Machine-learning estimates, not calculations

formula & space group & system & theory & result \\
\hline
carbon (C) & Fd$\bar{3}$m & Ge-Zr pair (GeC–ZrC) & ML-HSE06 hybrid DFT & pair binding energy (neutral pair from neutral constituents, positive if bound) -2.17 eV \\
wurtzite GaN & P63mc & Si on Ga's site next to interstitial Cr & ML-HSE06 hybrid DFT & pair binding energy (Si$_\text{Ga}$ (q = +1) + Cr$_\text{i}$ (q = +1) ⇌ (Si$_\text{Ga}$-Cr$_\text{i}$) (q = +2), positive if bound) -0.38 eV \\